Estimated by a model fitted to DFT

| formula | method | remark | work of separation [J/m²] |
|---|---|---|---|
| Ir(001)–VB(111) interface | surrogate r2SCAN+rVV10 | this method has passed no lab check, and failed one on pairs that react | 6.19 |